Machine-learning estimates, not calculations

We ran ML-predicted HSE06 on substitutional Co on the Si site and the B_C substitutional defect on neighbouring sites in 4H-SiC (P63mc) (remark: shallow levels aren't counted) and found that its distance of the -1/-2 level below the conduction band is 1.05 eV.
When a single Nb atom replacing Hf and the Cu interstitial side by side in monoclinic HfO2 is calculated with estimated HSE06, the reaction energy gain for Nb_Hf(+1) + Cu_i(+2) → Nb_Hf–Cu_i(+3) is -0.32 eV.
When the Lu_Al substitutional defect directly beside the F-on-O substitution in α-Al2O3 is calculated with surrogate HSE06 (remark: shallow levels aren't counted), the ε(+1/-1) referenced to the valence band edge is 6.99 eV.
When a complex of W at an Al site and an Y_Al substitution in wurtzite AlN is calculated with ML-predicted HSE06, the energy released by the reaction W_Al(0) + Y_Al(0) → W_Al–Y_Al(0) is 0.27 eV.